ML-r2SCAN with HSE06 band edges predicts that H_Cl in C6H4Cl2O2 in P21/c, #14 (remark: further charges may be stable) has a transition level above valence band (+1/0) of 0.8 eV.
ML-HSE06 gives Co on Cu's site in Cu2CdGeTe4 in I-42m (remark: further charges may be stable) a transition level above valence band (+1/0) of 0.4 eV.
ML-DD-RSH-CAM gives V_Mg in PdMgBa2O5 in Cmc21, #36 (remark: further charges may be stable) a transition level above valence band (+1/0) of 1.4 eV.
ML-HSE06 predicts that F_O in LaTaO4 (lanthanum tantalate) in P21/c, #14 (remark: further charges may be stable) has a transition level above valence band (+1/0) of 4.8 eV.
ML-HSE06 predicts that O on P's site in Ca2GaSiP in P21/m (remark: further charges may be stable) has a transition level above valence band (+1/0) of 0.4 eV.
ML-HSE06 gives Cd_i in In2Cd2Se5 in Pm, #6 (remark: further charges may be stable) a transition level above valence band (+1/0) of 1.1 eV.
ML-r2SCAN with HSE06 band edges predicts that La_Cd in La2CdO4 in Imma, #74 (remark: further charges may be stable) has a transition level above valence band (+1/0) of 3.5 eV.
ML-HSE06 gives Ga_Lu in Lu7Na2CsO12 in C2/m, #12 (remark: further charges may be stable) a transition level above valence band (+1/0) of 0.7 eV.
ML-HSE06 gives O_Te in Hf6TeO14 in P-1, #2 (remark: further charges may be stable) a transition level above valence band (+1/0) of 0.9 eV.
ML-HSE06 predicts that V_O in Ti3Ca2O8 in P63mc, #186 (remark: further charges may be stable) has a transition level above valence band (+1/0) of 4.0 eV.
ML-DD-RSH-CAM gives Li_i in Sr3WO6 (tristrontium tungstate) in R-3, #148 (remark: further charges may be stable) a transition level above valence band (+1/0) of 5.1 eV.
ML-DD-RSH-CAM gives Se on N's site in Ba2VN3 in Cmce (remark: further charges may be stable) a transition level above valence band (+1/0) of 1.9 eV.